# Estimates from a network trained on simulations

| crystal | symmetry | case | functional | result |
|---|---|---|---|---|
| HgAsP | P4_12_12, no. 92 | 300 K | ML-DFT (r2SCAN) | isotopically pure κph 0.83 W/(m·K) |
| ZnGe2Cl6 | C2/c, no. 15 | 300 K | ML-r2SCAN+rVV10 | isotopically pure κph 0.51 W/(m·K) |
| La3GeN4F | Pnma, no. 62 | 300 K | ML-DFT (r2SCAN) | isotopically pure κph 2.32 W/(m·K) |
| BaTb2O4 | Pnma, no. 62 | 300 K | ML-DFT (r2SCAN) | isotopically pure κph 5.4 W/(m·K) |
| LiCa4Cu2AgSe2S4 | P1, no. 1 | - | ML-DFT (r2SCAN) | average LTC at room temperature excluding isotope scattering, from r2SCAN Boltzmann transport calculations 1.20 W/(m·K) |
| MgGaAlGeAs4 | I-4 | at 300 K | ML-r2SCAN+rVV10 | isotopically pure κph 20.8 W/(m·K) |
| thallium tellurite (Tl2TeO3) | Pban, no. 50 | - | ML-DFT (r2SCAN) | average LTC at room temperature excluding isotope scattering, from r2SCAN Boltzmann transport calculations 0.63 W/(m·K) |
| CaMg3Si4O12 | P2/c | at 300 K | ML-DFT (r2SCAN) | isotopically pure κph 5.3 W/(m·K) |
| SrMg(SO4)2 | R-3, no. 148 | 300 K | ML-DFT (r2SCAN) | isotopically pure κph 2.22 W/(m·K) |
| neodymium oxyfluoride (NdOF) | F-43m, no. 216 | - | ML-DFT (r2SCAN) | average LTC at room temperature excluding isotope scattering, from r2SCAN Boltzmann transport calculations 12.8 W/(m·K) |
| AlHfUO6 | P312, no. 149 | 300 K | ML-DFT (r2SCAN) | isotopically pure κph 9.8 W/(m·K) |
| Gd4Y6Cr5N20 | P2_1/m, no. 11 | temperature: 300 | ML-DFT (r2SCAN) | average LTC at room temperature excluding isotope scattering, from r2SCAN Boltzmann transport calculations 3.3 W/(m·K) |
| GeIn2Se3S | Cm, no. 8 | 300 K | ML-DFT (r2SCAN) | isotopically pure κph 2.51 W/(m·K) |
| SrMoO4 | P21/c | temperature: 300 | ML-DFT (r2SCAN) | average LTC at room temperature excluding isotope scattering, from r2SCAN Boltzmann transport calculations 0.90 W/(m·K) |
| Lu2CO5 | C2/c, no. 15 | - | ML-DFT (r2SCAN) | average LTC at room temperature excluding isotope scattering, from r2SCAN Boltzmann transport calculations 3.18 W/(m·K) |
| Mg3MoN4 | C2, no. 5 | 300 K | ML-DFT (r2SCAN) | isotopically pure κph 20.2 W/(m·K) |
| InSbSe3 | Fdd2, no. 43 | temperature: 300 | ML-r2SCAN+rVV10 | average LTC at room temperature excluding isotope scattering, from r2SCAN Boltzmann transport calculations 0.77 W/(m·K) |
| GeSiS | P-1 | - | ML-r2SCAN+rVV10 | average LTC at room temperature excluding isotope scattering, from r2SCAN Boltzmann transport calculations 15.3 W/(m·K) |
| Na2SnPN | P21/m | at 300 K | ML-DFT (r2SCAN) | isotopically pure κph 3.06 W/(m·K) |
| SrZrSi3O9 | R3, no. 146 | - | ML-DFT (r2SCAN) | average LTC at room temperature excluding isotope scattering, from r2SCAN Boltzmann transport calculations 2.46 W/(m·K) |
| Li2Mg3Ti6O16 | P2_1, no. 4 | 300 K | ML-DFT (r2SCAN) | isotopically pure κph 4.9 W/(m·K) |
| In7Ir9S24 | C2/m, no. 12 | - | ML-r2SCAN+rVV10 | average LTC at room temperature excluding isotope scattering, from r2SCAN Boltzmann transport calculations 9.6 W/(m·K) |
| Ca2FePdH6 | P-3m1, no. 164 | 300 K | ML-DFT (r2SCAN) | isotopically pure κph 6.8 W/(m·K) |
| Sr3Cr5GaS12 | I2_12_12_1, no. 24 | 300 K | ML-DFT (r2SCAN) | isotopically pure κph 2.32 W/(m·K) |